Neural-network predictions for possibly hypothetical materials (not calculations).

| Crystal | Method | Remark | Formation energy [eV/atom] |
|---|---|---|---|
| amorphous La32Ni30Al26Sr12 oxynitride with 45% N | ML-r²SCAN+rVV10 | a learned potential made the glass | -2.14 |
| amorphous Ta56As34P10 oxide | ML-r²SCAN+rVV10 | a learned potential made the glass | -2.49 |
| melt-quenched amorphous AsSbSeS (atomic ratio As:Sb:Se:S = 14:46:37:3) | ML-r²SCAN+rVV10 | a learned potential made the glass | -0.06 |
| melt-quenched amorphous Si16.5Zr11.4La6.5O65.6 | ML-r²SCAN+rVV10 | a learned potential made the glass | -3.36 |
| a-CoMoLa (atomic ratio Co:Mo:La = 60:22:18) | ML-r²SCAN | a learned potential made the glass | 0.20 |
| melt-quenched amorphous Zr27.4Hf3.4La3O66.2 | ML-r²SCAN+rVV10 | a learned potential made the glass | -3.69 |
| a-CoSiB (atomic ratio Co:Si:B = 81:8:11) | ML-r²SCAN | a learned potential made the glass | 0.01 |
| a-MoZrHf (atomic ratio Mo:Zr:Hf = 56:37:7) | ML-r²SCAN | a learned potential made the glass | 0.17 |
| amorphous Ge50Al32Si18 oxide | ML-r²SCAN+rVV10 | a learned potential made the glass | -2.35 |
| a-FeScP (atomic ratio Fe:Sc:P = 43:34:23) | ML-r²SCAN | a learned potential made the glass | -0.52 |
| melt-quenched amorphous HfSe (atomic ratio Hf:Se = 21:79) | ML-r²SCAN+rVV10 | a learned potential made the glass | -0.80 |
| amorphous Ge35W19S46 | ML-r²SCAN+rVV10 | a learned potential made the glass | -0.24 |
| amorphous Sn68Cu13Ga13P6 oxide | ML-r²SCAN+rVV10 | a learned potential made the glass | -1.77 |
| melt-quenched amorphous In24.3Ge13.1O62.6 | ML-r²SCAN+rVV10 | a learned potential made the glass | -1.77 |
| melt-quenched amorphous GeSiTeSe (atomic ratio Ge:Si:Te:Se = 11:8:47:34) | ML-r²SCAN+rVV10 | a learned potential made the glass | -0.07 |
| a-TiCoB (atomic ratio Ti:Co:B = 64:27:9) | ML-r²SCAN | a learned potential made the glass | -0.15 |
| melt-quenched amorphous Pb28.9Hf7.2La3.4W3O57.4 | ML-r²SCAN+rVV10 | a learned potential made the glass | -2.09 |
| melt-quenched amorphous Zr21.1Hf8.5Y4.4O65.9 | ML-r²SCAN+rVV10 | a learned potential made the glass | -3.72 |
| amorphous Zr83Al17 oxide | ML-r²SCAN+rVV10 | a learned potential made the glass | -3.60 |
| amorphous Hf38Al38Te24 oxide | ML-r²SCAN+rVV10 | a learned potential made the glass | -2.89 |
| melt-quenched amorphous Ti28.7Hf4.7O66.7 | ML-r²SCAN+rVV10 | a learned potential made the glass | -3.37 |
| melt-quenched amorphous Zn22.3Ga13.3W3.9Mg3.4O57.2 | ML-r²SCAN+rVV10 | a learned potential made the glass | -1.90 |
| amorphous Sb47As11Se42 | ML-r²SCAN+rVV10 | a learned potential made the glass | -0.07 |
| melt-quenched amorphous SiCN:H (24 at.% Si, 32 at.% C, 11 at.% N and 33 at.% H, mass density 2.168 g cm⁻³) | ML-r²SCAN+rVV10 | a learned potential made the glass | -0.12 |